{"formula": "Na(110) on Sr-ended SrHfO3(101) (orthorhombic perovskite structure)", "xc": "ML-r2SCAN+rVV10", "remark": "this method failed a lab check", "separation work [J m⁻²]": 0.57}